ML estimates for real and hypothetical materials (not calculations).

crystal  functional  specific interfacial energy [J/m^2]
WB–AlGaN2 (000-1) interface  ML-r²SCAN  2.06
LaZn5–InGaP2 (001) interface  ML-r²SCAN  -0.16
IrGa–ZnTe (001) interface  ML-r²SCAN  0.85
C49-TiSi2–InAlP2 (001) interface  ML-r²SCAN  0.50